About these data: all values are estimated by a machine-learned model of the named method and are neither calculated nor measured. Some random noise has been added.

Next is SiGe (F-43m) with a single Pt interstitial sitting right next to N on the Ge sublattice, where surrogate HSE06 puts the neutral-state binding energy at about 1.9 eV.
For the segregation energy of a substitutional As atom at the amorphous Ta0.6Si0.4O2.3/Si(001) interface (remark: an idealized interface; a learned potential made the glass), surrogate r2SCAN yields -0.9 eV.
In the surrogate r2SCAN+rVV10 description of In(101) on MgF2(110) (rutile structure) with B at a dose of 1.0e15 cm^-2 between them (remark: this method failed a lab check: a work of adhesion's change between two substrates), the relaxed adhesion energy (work per area to split the interface, minimized over which surface keeps the impurity) is about 0.6 J/m².
We consider the nearest-neighbour pair of Pt at a site normally held by Ti and the As_Ti substitutional defect in TiO2 (P42/mnm), for which the surrogate HSE06 defect-pair binding energy (all species neutral, positive for attraction) is about 2.88 eV.
The surrogate HSE06 result for the defect-pair binding energy (all species neutral, positive for attraction) of an interstitial Sc atom and substitutional Bi on the F site in adjacent positions in the CaF2 (Fm-3m) lattice is 2.9 eV.
The surrogate HSE06 functional places the pair binding strength (energy by which the neutral pair lies below its separate neutral constituents) for a pair of adjacent defects in silicon comprising the Bi_Si substitutional defect and Mo on a host lattice site at 1.69 eV.
Method: surrogate HSE06; property: pair binding energy; structure: a defect pair in Ge with a single Cr atom replacing Ge next to the Nb_Ge substitutional defect (remark: all defects neutral); value: 2.2 eV.
Here the interfacial work of separation (both surfaces relaxed, impurity retained by the one that binds it more strongly) for AgMg(110) in contact with ZnTiO3(0001) (ilmenite structure) across an interface containing 4.5 S atoms per square nanometre (remark: this method failed a lab check: a work of adhesion's change between two substrates) is given by surrogate r2SCAN+rVV10 as 1.5 J/m².
Surrogate HSE06 pair binding energy (neutral charge states, negative if unbound) for Ni at an interstitial site with In at a site normally held by Si as its nearest neighbour in Si: 1.1 eV.
For the relaxed interfacial work of separation of the Nb(110)/HfSi2(111) (C49 structure) interface with 2.6 atoms/nm² of S (remark: this method has passed no lab check, and failed one on pairs that react), surrogate r2SCAN+rVV10 yields 2.4 J/m2.
Estimated relaxed work of separation for Ta(110) bonded to YAlO3(100) (orthorhombic perovskite structure) with 9.2e14 O atoms per square centimetre in between (remark: this method failed a lab check: a work of adhesion's change between two substrates) (surrogate r2SCAN+rVV10): 1.3 J/m².
Surrogate r2SCAN puts the segregation energy (final minus initial energy as the dopant leaves the semiconductor interior for the best interface site) for P at a site normally held by Si where LaSn3 meets Si(110) (remark: an idealized interface) at -1.55 eV.
The surrogate r2SCAN segregation energy per dopant atom for the NbB/Ge(111) interface with Zn at an interstitial site (remark: an idealized interface) is about -1.47 eV.
